Estimates, from a fitted model

ML-estimated formation enthalpy per atom [eV/atom]
CsSi₂Cl₉: -1.65
lanthanum titanium sulfide La₂TiS₅: -2.12
tin bromide SnBr₃: -0.82
vanadium sulfide V₂S [#12]: -0.76
Si₃Ru₅: -0.48
Ga₉PrO₁₂(BO₃)₂: -2.46
Ta0.5Mo3.5: -0.09
intermetallic La₄In₂₃Ni₆: -0.39
CoH₂SeO₅: -1.05
HfO₆Ti₂: -3.44
niobium silicide Nb₃.₀₃Si₀.₉₇: -0.37
europium scandium chromium sulfide Eu₂Sc₉Cr₃S₂₀: -1.90
Ge₂Pd₃I₁₄: -0.27
cesium scandium oxide Cs₃ScO₃: -2.29
thallium europium fluoride TlEuF₆: -3.04
cerium tin oxide CeSnO₄: -2.86
cobalt arsenide Co₅As₂: -0.16
O3Cl2: 0.01
Hf0.3In0.7N: -0.65
La₄AlHO₈: -3.46
Na2H2SO5: -1.72
gadolinium ytterbium oxide GdYbO₃: -3.77
intermetallic NbZr₂: -0.06
sodium cesium cadmium bromide NaCs₅Cd₃Br₁₂: -1.70